Estimates, from a fitted model

For each compound: ML-estimated bulk modulus B [GPa]; ML-estimated ΔH_f [eV per atom]; ML-estimated thermal conductivity k [W/(cm K)]; ML-estimated Debye temperature [K]; ML-estimated hardness [GPa]
Ni2S3 (R-3m), 96 -0.43 0.094 398 4.18
Al0.2Mn0.8Ru, 215 -0.20 0.169 407 6.4
MoYO4, 154 -2.9 0.0477 496 8.4
Mg3Sb1.4925Bi0.4975Se0.004Te0.006, 41.5 -0.46 0.0124 206 0.61
Cr2Si, 170 -0.28 0.095 678 12.0
SrGe2N2, 85 -0.53 0.0489 397 7.4
Zn1.59Ti1.41O4, 178 -2.6 0.0361 524 8.7
V5Gd3SiB14, 206 -0.72 0.118 729 20.1
Fe0.68Zn0.32O, 152 -1.6 0.0475 460 5.1
FeHo4O7, 158 -3.5 0.0270 389 8.6
Nb1.5Ta0.5GaC, 204 -0.56 0.239 448 4.75
La0.95Pr0.05Fe4Sb12, 91 -0.24 0.0179 310 4.60
Sr1.9Pb0.1RhTaO6, 170 -2.7 0.0291 409 10.4
ZnSO5, 58 -1.5 0.0237 431 3.69
AlCl3O9, 22.2 -0.54 0.0278 312 2.24
H5Sb3O10, 70 -1.4 0.051 432 4.24
Ho0.96Tm0.04, 41.9 -0.08 0.093 188 0.496
SrAlSi4N5O3, 133 -2.0 0.0497 672 14.4
La2SrTeO7 (P21/c, No. 14), 122 -3.0 0.0149 402 6.8
aluminum monoselenide (AlSe), 30.1 -1.0 0.143 243 1.82
MnFeCl3, 25.0 -1.3 0.0181 215 1.39
TiSiO4, 173 -3.2 0.061 727 15.0
Cd0.76Mn0.24Se, 52 -0.74 0.0308 182 1.01
Fe0.27Co0.73, 174 -0.06 1.09 443 1.91
Al3B5H2O13, 123 -2.7 0.057 808 11.8
NiZrO3, 185 -2.7 0.060 559 9.2
ZnCsBr3, 12.1 -1.6 0.00445 120 0.57
DyK3As2O8, 51 -2.3 0.0196 341 2.63
Bi2Si2O7, 72 -2.3 0.0225 362 6.5
Si0.61Ge0.39 (Fd-3m, No. 227), 88 -0.05 0.79 495 9.6
Bi4Li3Na3Se9, 33.0 -0.79 0.0061 198 1.02
copper(II) iodide (CuI2), 17.6 -0.23 0.0148 134 0.79